Surrogate-model predictions

* CaCN₂(112̄0) on a RuSb₂(010) substrate: ML-r²SCAN+rVV10 work per unit area to separate the interface into two free surfaces 0.45 J m-2
* P4/nmm ZrSiSe(001) on Pm-3m SmRh(100): ML-r²SCAN+rVV10 work per unit area to separate the interface into two free surfaces 2.12 J m-2
* Nb₃B₂(111) on a Nb₂Se(001) substrate: ML-r²SCAN+rVV10 work per unit area to separate the interface into two free surfaces 2.92 J m-2
* BaSe₃(001) on a NaI(100) substrate: ML-r²SCAN+rVV10 work per unit area to separate the interface into two free surfaces 0.19 J m-2
* Ir(111) on top of ZnF₂(100): ML-r²SCAN+rVV10 (remark: this method has passed no lab check, and failed one on pairs that react) reversible work per unit area to separate the interface into two free surfaces 0.51 J m-2
* Ama2 Sr2SnS4(010) on Pnma Sr3GeO(100): ML-r²SCAN+rVV10 work per unit area to separate the interface into two free surfaces 1.47 J m-2
* Ti₃AlN(111) on a Cr₂AlC(0001) substrate: ML-r²SCAN+rVV10 work per unit area to separate the interface into two free surfaces 5.63 J m-2
* Rh(100) on a LiPd(101̄0) substrate: ML-r²SCAN+rVV10 work per unit area to separate the interface into two free surfaces 3.87 J m-2